Estimated by a model fitted to DFT

estimated HSE run on baddeleyite-type HfO₂, complex formed by iron in an interstitial position and substitutional bromine on the oxygen site (remark: shallow levels aren't counted) finished: E(4+/3+) - E_VBM = 1.56 eV